Machine-learning estimates, not calculations

P-1 HfZrO4(001) [baddeleyite (001)] on Fm-3m ZrO2(110) by surrogate r²SCAN+rVV10 → W_sep 2.21 J m-2
film of Ti5Si4(100) on InS(010) by surrogate r²SCAN+rVV10 (remark: this method failed a lab check: work of separation) → W_sep 2.54 J m-2
film of Ni2Si(100) on NaN3(01-12) by surrogate r²SCAN+rVV10 (remark: this method failed a lab check: work of separation) → W_sep 1.05 J m-2
film of VRh3(110) on Mo3B2(100) by surrogate r²SCAN+rVV10 → W_sep 5.55 J m-2
film of β-W(100) on V(110) by surrogate r²SCAN+rVV10 → W_sep 6.04 J m-2
film of Ge2Sb2Te5(0001) on Bi2Te3(0001) by surrogate r²SCAN+rVV10 → W_sep 0.31 J m-2
film of CsICl2(11-20) on SiGe(110) by surrogate r²SCAN+rVV10 → W_sep 0.57 J m-2
Sr-terminated SrHfO3(010) covered by Na(110) by surrogate r²SCAN+rVV10 (remark: this method failed a lab check: a work of adhesion's change between two substrates) → W_sep 0.53 J m-2
Fm-3m HoS(100) on P63/mmc CuS(0001) by surrogate r²SCAN+rVV10 → W_sep 1.96 J m-2
Ti-terminated Ti2AlN(0001) covered by Zn(0001) by surrogate r²SCAN+rVV10 (remark: this method has passed no lab check, and failed one on pairs that react) → W_sep 3.43 J m-2
P-421c Pd4Se(110) on I4/m Hf5Te4(110) by surrogate r²SCAN+rVV10 → W_sep 2.49 J m-2
film of TaNi3(001) on WSe2(0001) by surrogate r²SCAN+rVV10 (remark: this method failed a lab check: work of separation) → W_sep 1.16 J m-2
film of ZrMo2(100) on Ga2AsP(112) [zincblende (110)] by surrogate r²SCAN+rVV10 (remark: this method failed a lab check: work of separation) → W_sep 3.45 J m-2
film of MoC(10-10) on triclinic HfZrO4(110) [baddeleyite (110)] by surrogate r²SCAN+rVV10 (remark: this method failed a lab check: work of separation) → W_sep 1.41 J m-2
Nb(110) on TaN-ended Ta2N(11−21) (ε-Fe2N structure) by surrogate r²SCAN+rVV10 (remark: this method has passed no lab check, and failed one on pairs that react) → W_sep 4.24 J m-2
film of Ga2AsP(100) [zincblende (110)] on RuSi(110) by surrogate r²SCAN+rVV10 → W_sep 2 J m-2